Estimates, from a fitted model

For each compound: ML-estimated band-gap energy [eV]; ML-estimated Debye temperature θ_D [kelvins]
CsAgZnSiSe4, 2.47 170
Ba2MgIr0.01Mo0.99O6, 2.55 467
Zn5TaN5, 2.08 435
YSc(GaO3)2, 4.84 543
CaNbNSe2, 1.15 268
Mn(BiS2)2, 0.82 190
Tl2Ge(PO3)2, 3.77 246
K1.6Rb0.4Pr2Sb2S9, 2.04 217